Surrogate-model predictions for known or invented materials (not simulated directly).

ML-HSE06 hybrid DFT run on Sr10Be3Cd2Pb2Se17 (P-1) finished: estimated least direct gap with spin-orbit coupling = 2.65 eV
ML-r2SCAN meta-GGA run on Rb2Sr2Te3 (I2_13, #199) finished: estimated least direct gap with spin-orbit coupling = 2.53 eV
ML-HSE06 hybrid DFT run on Hf2SeO3 (P-3m1, #164) finished: estimated least direct gap with spin-orbit coupling = 2.59 eV
ML-HSE06 hybrid DFT run on K2HgSnS4 (I-42m, #121) finished: estimated least direct gap with spin-orbit coupling = 2.96 eV